Machine-learning estimates, not calculations

crystal, system, method, remark, result
4H-SiC, complex of P at a Si site and the C vacancy, estimated HSE06, shallow levels aren't counted, energy of the +3/+2 transition below the conduction band bottom 2.47 eV
baddeleyite (ZrO2), Cl_O substitution paired with interstitial Cr, estimated HSE06, shallow levels aren't counted, ε(+1/0) measured down from the conduction band edge 0.72 eV
rutile GeO2, empty Ge lattice site as a nearest neighbour of a single Ge vacancy, estimated HSE06, shallow levels aren't counted, E_C − ε(-3/-4) 1.47 eV